Machine-learning estimates, not calculations

ML-estimated HSE06 run on 4H-SiC, chlorine in place of one carbon atom next to a nitrogen atom occupying a silicon site finished: pair binding energy (Cl_C(0) + N_Si(0) → Cl_C–N_Si(0)) = 3.48 eV
ML-predicted HSE06 run on rutile SnO2, extra, interstitial Fe atom beside Mg on the Sn site finished: binding energy associated with Mg_Sn(-2) + Fe_i(+2) → Mg_Sn–Fe_i(0) = 2.78 eV
estimated HSE06 run on In0.5Ga0.5As, with In and Ga in alternate (001) planes (the real alloy is mostly random), 1NN complex of Zr substituting for Ga with substitutional Re on the Ga site finished: binding energy (attraction positive) for Re_Ga(0) + Zr_Ga(+1) → Re_Ga–Zr_Ga(+1) = 0.15 eV
estimated HSE06 run on β-Ga2O3, As on Ga's site next to interstitial Cr finished: reaction energy gain for As_Ga(+2) + Cr_i(+2) → As_Ga–Cr_i(+4) = -1.22 eV